Mg2GaCr3Se8 [R-3m] | ML-r²SCAN | arithmetic mean of the phonon frequencies 180 cm^-1